# Machine-learning estimates for materials that may not exist (not simulated directly)

## Al0.3125In0.6875P/AlSb0.25P0.75 heterostructure, (001) orientation, at the in-plane lattice constant of ZnS0.75Te0.25
ML-HSE06 + SOC results
remark: this method failed a lab check
hole barrier from the first layer into the second: -0.28 eV

## Cd0.4375Zn0.5625Se/Mg0.5625Zn0.4375Se heterostructure, (110) orientation, at the in-plane lattice constant of InP
ML-HSE06 + SOC results
remark: this method failed a lab check
hole barrier from the first layer into the second: 0.44 eV